Estimated by a model fitted to DFT

- F-43m ScPtSb(110) on P-4m2 AlInP2(112) [zincblende (110)]: surrogate r2SCAN+rVV10 work of separation (WoS) 1.4 J m-2
- orthorhombic BeSiN2(010) with a trigonal Ti3O(10-10) overlayer: surrogate r2SCAN+rVV10 (remark: this method failed a lab check: work of separation) work of separation (WoS) 3.8 J m-2
- tetragonal NdOBr(001) with a tetragonal BaCu2O2(001) overlayer: surrogate r2SCAN+rVV10 work of separation (WoS) 0.5 J m-2
- tetragonal MoSi2(001) with a tetragonal Ta2Se(001) overlayer: surrogate r2SCAN+rVV10 work of separation (WoS) 0.7 J m-2
- tetragonal Ti4O5(100) with a hexagonal AlB2(0001) overlayer: surrogate r2SCAN+rVV10 work of separation (WoS) 3.3 J m-2
- Cmcm NiB(110) on Pm-3m Ca3BiN(110): surrogate r2SCAN+rVV10 (remark: this method failed a lab check: work of separation) work of separation (WoS) 2 J m-2
- I4/mcm Cr5B3(101) on Fm-3m Ir(100): surrogate r2SCAN+rVV10 work of separation (WoS) 6.3 J m-2
- cubic KCl(100) with a cubic NiMnSb(100) overlayer: surrogate r2SCAN+rVV10 (remark: this method failed a lab check: work of separation) work of separation (WoS) 0.5 J m-2